| Formula | Functional | Remark | Formation energy relative to the pure elements [eV/atom] |
|---|---|---|---|
| glassy Si$_{22}$B$_{19.5}$O$_{28.6}$N$_{29.8}$ | ML-r2SCAN+rVV10 | a learned potential made the glass | -1.77 |